Machine-learning estimates, not calculations

Within ML-HSE06, substitutional sulfur on the oxygen sublattice paired with interstitial chlorine in α-Al2O3 (remark: shallow levels aren't counted) is found to have a charge transition level (+2/+1) below the conduction band minimum of 6.64 eV.